Estimates, from a fitted model

Columns: ML-estimated atomic volume [Å³]; ML-estimated formation enthalpy [eV/atom]; ML-estimated Debye characteristic temperature [kelvin]; ML-estimated highest zone-centre phonon frequency [cm-1]; ML-estimated elastic modulus E [GPa]
GdRu4As12: 18.07 -0.49 350 310 180
Li2LuO2C: 11.03 -2.15 415 1300 140
ZrPbF7: 15.14 -3.13 240 640 48
Re2LiFe3O9: 10.76 -1.73 421 760 150
Mn4Cu4Gd3: 18.06 -0.15 248 230 90
KY2AgS4: 23.7 -1.86 275 300 72
SrTa0.4Sb0.6O3: 14.83 -2.74 331 820 120
SrSHCl: 23.0 -1.74 209 2300 27
Cl8Fe2W: 23.3 -1.06 182 390 27
Fe3Si4O12H2: 10.83 -2.39 531 1800 110
CdKPO4: 14.16 -2.32 352 1100 68
K3Mg4C3O9F5: 12.29 -2.67 491 1500 90
AgHo2Nd2SbS8: 22.4 -1.73 263 360 80
Cr2GeTe3: 24.1 -0.30 215 270 58
MnAs0.8712P0.0968: 16.50 -0.31 311 310 100
Gd2TcH2O6: 11.38 -2.51 386 1800 130